gadolinium iridium oxide GdIrO3 (Imm2), (112) surface by ML-r²SCAN+rVV10 → γ_surf 1.73 J m-2